These calculated values have been blurred a little, so none is exact.

The CBM of BiBrTe relative to SnS2 that approximate r²SCAN+rVV10 with HSE06 band edges assigns to a bilayer with BiBrTe on top of SnS2 is 0.21 eV.
The lowest total energy found for defects 5.23 Å apart minus that of the nearest pair in the +3 charge state that approximate r²SCAN assigns to Hf_Y-V_O in C-type Y2O3 is 0.16 eV.
Based on approximate r²SCAN, the 3D migration energy barrier Em for P migration by the interstitial mechanism in Al2O3 (R-3c, corundum, charge +5) (remark: r2SCAN's barrier changed by +0.91 eV from the smaller supercell to the larger, so it may not be converged in the cell's size) is estimated at about 3.50 eV.
Result for Ga_Al-Y_Al in wurtzite AlN, approximate PBE0 level, transition level ε(+1/0) measured from the VBM: about 0.46 eV.
For In0.6875Al0.3125As/GaSb, strained to InAs (110), we find the approximate HSE06 with spin–orbit coupling CBM of GaSb relative to In0.6875Al0.3125As to be 0.87 eV.
